Crystal & Functional & Remark & Conduction band lineup (second layer measured from the first layer) [eV] \\
\hline
SrZrO$_{3}$–LaInO$_{3}$ heterointerface grown on PbZr$_{0.25}$Sn$_{0.75}$O$_{3}$(001) & an ML model of a dielectric-dependent hybrid+SOC & this method failed a lab check & -0.47 \\
β-Al$_{0.5}$In$_{0.25}$Ga$_{1.25}$O$_{3}$–β-(Al$_{x}$Ga$_{1-x}$)$_{2}$O$_{3}$ (x = 0.375) heterointerface grown on β-Al$_{0.5}$Ga$_{1.5}$O$_{3}$($\bar{2}$01) & an ML model of a dielectric-dependent hybrid+SOC & this method failed a lab check & 0.35 \\
PbHf$_{x}$Sn$_{1-x}$O$_{3}$ (x = 0.25)–Sr$_{x}$Pb$_{1-x}$HfO$_{3}$ (x = 0.5) heterointerface grown on Ba$_{0.5}$Sr$_{0.5}$TiO$_{3}$(001) & an ML model of a dielectric-dependent hybrid+SOC & this method failed a lab check & 0.93 \\
CaZrO$_{3}$–KNbO$_{3}$ heterointerface grown on KTaO$_{3}$(001) & an ML model of a dielectric-dependent hybrid+SOC & this method failed a lab check & -2.83 \\
LaScO3/NaSbO3 on SrTiO3(001) & an ML model of a dielectric-dependent hybrid+SOC & this method failed a lab check & -3.73 \\
Ba$_{x}$Sr$_{1-x}$HfO$_{3}$ (x = 0.5)–LaScO$_{3}$ heterointerface grown on SrSnO$_{3}$(001) & an ML model of a dielectric-dependent hybrid+SOC & this method failed a lab check & 0.65 \\
PbTiO$_{3}$–LaScO$_{3}$ heterointerface grown on SrTiO$_{3}$(001) & an ML model of a dielectric-dependent hybrid+SOC & this method failed a lab check & 2.80 \\
KNbO$_{3}$–SrZr$_{x}$Ge$_{1-x}$O$_{3}$ (x = 0.75) heterointerface grown on La$_{0.5}$Y$_{0.5}$Sc$_{0.5}$Lu$_{0.5}$O$_{3}$(001) & an ML model of a dielectric-dependent hybrid+SOC & this method failed a lab check & 2.82 \\
β-(Al$_{x}$In$_{1-x}$)$_{2}$O$_{3}$ (x = 0.75)–β-Ga$_{2}$O$_{3}$ heterointerface grown on β-Al$_{1.25}$In$_{0.5}$Ga$_{0.25}$O$_{3}$($\bar{2}$01) & an ML model of a dielectric-dependent hybrid+SOC & this method failed a lab check & -1.04 \\
β-(In$_{x}$Ga$_{1-x}$)$_{2}$O$_{3}$ (x = 0.125)–β-AlIn$_{x}$Ga$_{1-x}$O$_{3}$ (x = 0.25) heterointerface grown on β-In$_{0.25}$Ga$_{1.75}$O$_{3}$(010) & an ML model of a dielectric-dependent hybrid+SOC & this method failed a lab check & 0.81 \\
β-Al$_{x}$In$_{1-x}$GaO$_{3}$ (x = 0.75)–β-(Al$_{x}$Ga$_{1-x}$)$_{2}$O$_{3}$ (x = 0.375) heterointerface grown on β-Al$_{0.5}$Ga$_{1.5}$O$_{3}$($\bar{2}$01) & an ML model of a dielectric-dependent hybrid+SOC & this method failed a lab check & 0.09 \\
K$_{x}$Na$_{1-x}$NbO$_{3}$ (x = 0.5)–PbSn$_{x}$Ti$_{1-x}$O$_{3}$ (x = 0.25) heterointerface grown on SrHf$_{0.75}$Ti$_{0.25}$O$_{3}$(001) & an ML model of a dielectric-dependent hybrid+SOC & this method failed a lab check & 0.33 \\
LaIn$_{x}$Y$_{1-x}$O$_{3}$ (x = 0.5)–LaScO$_{3}$ heterointerface grown on KNbO$_{3}$(001) & an ML model of a dielectric-dependent hybrid+SOC & this method failed a lab check & -0.13 \\
NaTa$_{x}$Sb$_{1-x}$O$_{3}$ (x = 0.25)–BaTiO$_{3}$ heterointerface grown on LaAl$_{0.5}$Lu$_{0.5}$O$_{3}$(001) & an ML model of a dielectric-dependent hybrid+SOC & this method failed a lab check & 0.17 \\
NaNbO$_{3}$–CaZrO$_{3}$ heterointerface grown on Ba$_{0.5}$Sr$_{0.5}$ZrO$_{3}$(001) & an ML model of a dielectric-dependent hybrid+SOC & this method failed a lab check & 2.33 \\
β-Al1.25In0.25Ga0.5O3/β-Al0.5Ga1.5O3 on β-Al0.5In0.25Ga1.25O3(010) & an ML model of a dielectric-dependent hybrid+SOC & this method failed a lab check & -0.27 \\
KNbO$_{3}$–SrZr$_{x}$Hf$_{1-x}$O$_{3}$ (x = 0.75) heterointerface grown on Sr$_{0.5}$Ca$_{0.5}$Hf$_{0.25}$Sn$_{0.75}$O$_{3}$(001) & an ML model of a dielectric-dependent hybrid+SOC & this method failed a lab check & 2.64 \\
La$_{0.5}$Y$_{0.5}$Ga$_{0.5}$Lu$_{0.5}$O$_{3}$–SrHf$_{x}$Ti$_{1-x}$O$_{3}$ (x = 0.75) heterointerface grown on SrTiO$_{3}$(001) & an ML model of a dielectric-dependent hybrid+SOC & this method failed a lab check & -2.25 \\
SrHf$_{x}$Ti$_{1-x}$O$_{3}$ (x = 0.5)–PbTiO$_{3}$ heterointerface grown on LaInO$_{3}$(001) & an ML model of a dielectric-dependent hybrid+SOC & this method failed a lab check & -1.06 \\
KTa0.5Sb0.5O3/CaSnO3 on LSAT(001) & an ML model of a dielectric-dependent hybrid+SOC & this method failed a lab check & -0.37 \\
β-Al1.25Ga0.75O3/β-Al0.5Ga1.5O3 on β-Ga2O3(−201) & an ML model of a dielectric-dependent hybrid+SOC & this method failed a lab check & -0.70 \\
AgNbO$_{3}$–LaAl$_{x}$Lu$_{1-x}$O$_{3}$ (x = 0.5) heterointerface grown on SrZr$_{0.25}$Ti$_{0.75}$O$_{3}$(001) & an ML model of a dielectric-dependent hybrid+SOC & this method failed a lab check & 3.74 \\
β-Al$_{0.75}$In$_{0.5}$Ga$_{0.75}$O$_{3}$–β-(Al$_{x}$Ga$_{1-x}$)$_{2}$O$_{3}$ (x = 0.125) heterointerface grown on β-Al$_{0.75}$Ga$_{1.25}$O$_{3}$(010) & an ML model of a dielectric-dependent hybrid+SOC & this method failed a lab check & 0.38 \\
K0.5Ag0.5NbO3/AgNb0.75Sb0.25O3 on AgNb0.75Sb0.25O3(001) & an ML model of a dielectric-dependent hybrid+SOC & this method failed a lab check & 0.03 \\
Ba$_{x}$Pb$_{1-x}$ZrO$_{3}$ (x = 0.5)–SrTiO$_{3}$ heterointerface grown on AgNbO$_{3}$(001) & an ML model of a dielectric-dependent hybrid+SOC & this method failed a lab check & -1.00 \\
Y$_{x}$Bi$_{1-x}$GaO$_{3}$ (x = 0.5)–La$_{x}$Y$_{1-x}$ScO$_{3}$ (x = 0.5) heterointerface grown on NdScO$_{3}$(001) & an ML model of a dielectric-dependent hybrid+SOC & this method failed a lab check & 1.33 \\
β-(Al$_{x}$Ga$_{1-x}$)$_{2}$O$_{3}$ (x = 0.625)–β-Al$_{x}$In$_{1-x}$GaO$_{3}$ (x = 0.5) heterointerface grown on β-Ga$_{2}$O$_{3}$(010) & an ML model of a dielectric-dependent hybrid+SOC & this method failed a lab check & -1.40 \\
La$_{0.5}$Bi$_{0.5}$Al$_{0.75}$Sc$_{0.25}$O$_{3}$–Ba$_{0.5}$Sr$_{0.5}$Sn$_{0.5}$Ti$_{0.5}$O$_{3}$ heterointerface grown on PbSn$_{0.75}$Ti$_{0.25}$O$_{3}$(001) & an ML model of a dielectric-dependent hybrid+SOC & this method failed a lab check & 0.31 \\
β-Al0.25In0.5Ga1.25O3/β-Al0.75In0.5Ga0.75O3 on β-In0.25Ga1.75O3(−201) & an ML model of a dielectric-dependent hybrid+SOC & this method failed a lab check & 0.24 \\
SrZrO$_{3}$–Ba$_{x}$Ca$_{1-x}$SnO$_{3}$ (x = 0.5) heterointerface grown on KTaO$_{3}$(001) & an ML model of a dielectric-dependent hybrid+SOC & this method failed a lab check & -1.95 \\
KNbO$_{3}$–LaAlO$_{3}$ heterointerface grown on PrScO$_{3}$(001) & an ML model of a dielectric-dependent hybrid+SOC & this method failed a lab check & 2.28 \\
β-Al$_{0.5}$In$_{0.25}$Ga$_{1.25}$O$_{3}$–β-Al$_{x}$In$_{1-x}$GaO$_{3}$ (x = 0.75) heterointerface grown on β-Al$_{1.25}$Ga$_{0.75}$O$_{3}$(001) & an ML model of a dielectric-dependent hybrid+SOC & this method failed a lab check & 0.28 \\